Surrogate-model predictions for possibly hypothetical materials:

With ML-HSE06 hybrid DFT, we obtain for the point defect Cl_O in Ga4TiO8 in C2/m (remark: further charges may be stable) an ε(1+/0) − Ev of 3.5 eV.

Calculations on C2H6MgCl2O10 in P21/c with ML-HSE06 hybrid DFT yield a predicted energy band gap of 6.8 eV.

With ML-r2SCAN meta-GGA, we obtain for Sc2Pt3Cu3 in Pmmm a compression modulus of 167 GPa.

Calculations on the neutral point defect v_Ni in VWNiRh3 in Pmmn (in the nickel-rich limit) with ML-r2SCAN meta-GGA yield a defect formation energy of 2.3 eV.

With ML-r2SCAN meta-GGA, we obtain for Zr3Nb on ZrO2 (remark: a learned potential made the glass; this method failed a lab check) an effective work function of the metal on the dielectric of 3.7 eV.

With ML-r2SCAN meta-GGA, we obtain for Na2PuTl3Rh6 in Pmmn a resistivity ρ at 300 K of 51 uOhm cm.

Calculations on the point defect Cd_i in Hf10Mg2Cd3O25 in P1 with ML-r2SCAN with HSE06 band edges (remark: further charges may be stable) yield an ε(1+/0) − Ev of 3.9 eV.

Calculations on Sr2Mg3S5 in Cmc2_1 with ML-HSE06 hybrid DFT yield an electronic dielectric constant of 4.3.

With ML-r2SCAN meta-GGA, we obtain for the MoBr2Cl2(11-1) surface in P2/c a surface energy of 0.1 J m⁻².

With ML-r2SCAN+rVV10, we obtain for ErMg(100) on top of Ba2PdF6(100) (remark: this method failed a lab check) a separation work of 4.0 J m⁻².

Calculations on glassy Nb13Sr3Ta63Zr21 with ML-r2SCAN meta-GGA (remark: a learned potential made the glass; the modulus is about 15% above a fully relaxed glass's) yield a Young's modulus (Y) of 94 GPa.

With ML-r2SCAN+rVV10, we obtain for K2PtCl4(100) on top of Ca3GeO(110) (remark: this method failed a lab check) a separation work of 0.9 J m⁻².